Surrogate-model predictions

Within surrogate HSE, Te substituting for O paired with C substituting for O in β-gallium sesquioxide is found to have a binding energy of the complex (positive if bound) for E$_{F}$ = E$_{v}$ + E$_{g}$/2 of 0.45 eV.
Within ML-HSE, Nb substituting for Al paired with Ga substituting for Al in aluminium nitride (AlN) is found to have a binding energy of the complex (positive if bound) for $\mathrm{Ga_{Al}}^{0}$ + $\mathrm{Nb_{Al}}^{+1}$ -> ($\mathrm{Ga_{Al}}$–$\mathrm{Nb_{Al}}$)$^{+1}$ of 0.03 eV.